Properties predicted by machine learning for materials that may not exist (not simulated directly)

We ran ML-r²SCAN on lanthanum oxyselenide [P-3m1, No. 164] and found that its static dielectric constant ε0 is 16.

We ran ML-r2SCAN0 on barium zirconium sulfide (Ba2ZrS4) [I4/mmm, No. 139] and found that its static dielectric constant ε0 is 33.

We ran ML-r2SCAN+rVV10 and HSE06 on CsGdSe2 [R-3m] and found that its static dielectric constant ε0 is 12.

We ran ML-r2SCAN+U and HSE06 on Sr2Ce3FeP6O24 [P21, No. 4] and found that its static dielectric constant ε0 is 12.

We ran ML-r2SCAN and r2SCAN+rVV10 on Cs2GaGe9As3 [C2/c, No. 15] and found that its static dielectric constant ε0 is 16.

When zinc tantalate [P-31m, No. 162] is calculated with ML-HSE06, the static dielectric constant ε0 is 34.

We ran ML-r2SCAN+U and HSE06 on NiZnP4O12 [C2/c, No. 15] and found that its static dielectric constant ε0 is 6.0.

We ran ML-r²SCAN on NaP4N7 [C2/c, No. 15] and found that its static dielectric constant ε0 is 8.

We ran ML-r2SCAN and HSE06 on gadolinium scandium tin oxide (Gd13Sc3Sn6O36) [P-1, No. 2] and found that its static dielectric constant ε0 is 19.

When MgWO4 [C2/m] is calculated with ML-r2SCAN+U, with HSE06's ε∞, the static dielectric constant ε0 is 7.

When Sc2Co(SO4)2(SeO3)2 [P-1, No. 2] is calculated with ML-r2SCAN+U and HSE06, the static dielectric constant ε0 is 7.

We ran ML-r2SCAN and r2SCAN+rVV10 on potassium thallium vanadium selenide (K2TlVSe4) [I-42m, No. 121] and found that its static dielectric constant ε0 is 13.

When Ti6CCl12 [P1, No. 1] is calculated with ML-r2SCAN+U and HSE06, the static dielectric constant ε0 is 7.

We ran ML-r2SCAN+rVV10 and HSE06 on Ba2GdI7 [P21/c] and found that its static dielectric constant ε0 is 9.

We ran ML-r²SCAN on Ag3SbS4 [Pmn21, No. 31] and found that its static dielectric constant ε0 is 11.

We ran ML-r2SCAN and HSE06 on TaTi2NbAg2O10 [P21212, No. 18] and found that its static dielectric constant ε0 is 43.